Estimates, from a fitted model

For each compound: ML-estimated highest phonon frequency [cm-1]; ML-estimated Debye θ [K]
CBrO: 1926, 167
La2Li0.1Cu0.9O4: 609, 393
BaMnSe2O6: 824, 272
NbInP: 364, 325
Mg3WO6: 846, 549
Ba2CaCrO6: 811, 396
Sc3S4 (C2/m): 357, 444
NaAlH2CO3.75S1.25: 3264, 383
CoSe6Br2: 301, 155
NdBi3: 112, 137
Mg8B8BrN13: 1723, 658
Pb0.52Sn0.48Se: 62.2, 184
Sr12CdTeAu4O22: 648, 349
InGaBi2: 180, 156
Zn0.08Sr0.92S: 249, 310
Hf0.58Zr0.42SiO4: 1031, 642